Machine-learning estimates, not calculations

Calculations on I4/mcm TiSb2(110) on Ibam SiS2(100) with ML-predicted r2SCAN+rVV10 (remark: this method failed a lab check: work of separation) yield a work of separation of 0.39 J/m².
Calculations on Nb (110) covered by Pd20Te7 (01-12) with ML-predicted r2SCAN+rVV10 yield a work of separation of 3.71 J/m².
Calculations on Bi2S3 (100) covered by YPt2 (110) with ML-predicted r2SCAN+rVV10 (remark: this method failed a lab check: work of separation) yield a work of separation of 1.47 J/m².
Calculations on ZnTe (100) covered by TiB (001) with ML-predicted r2SCAN+rVV10 (remark: this method failed a lab check: work of separation) yield a work of separation of 2.12 J/m².
With ML-predicted r2SCAN+rVV10, we obtain for cubic CdS (111)A covered by CuAl2 (110) (remark: this method failed a lab check: work of separation) a work of separation of 1.12 J/m².
Calculations on Fm-3m PbTe(110) on I4/mmm Ca4Bi2O(001) with ML-predicted r2SCAN+rVV10 yield a work of separation of 0.49 J/m².
Calculations on Y3Ge5 (011) covered by Al (100) with ML-predicted r2SCAN+rVV10 yield a work of separation of 1.75 J/m².
Calculations on PrPt2 (100) covered by LaSn3 (100) with ML-predicted r2SCAN+rVV10 yield a work of separation of 2.57 J/m².
With ML-predicted r2SCAN+rVV10, we obtain for a Cu (001) coating on calcite-structured CaCO3 (10−14) (remark: this method failed a lab check: a work of adhesion's change between two substrates) a work of separation of 0.69 J/m².
With ML-predicted r2SCAN+rVV10, we obtain for ZrN (100) covered by VN (100) a work of separation of 1.82 J/m².
Calculations on AcH2 (111) covered by Ru2Si (001) with ML-predicted r2SCAN+rVV10 yield a work of separation of 2.45 J/m².
With ML-predicted r2SCAN+rVV10, we obtain for F-43m AlAs(110) on Cc Cu2SiSe3(010) a work of separation of 1.58 J/m².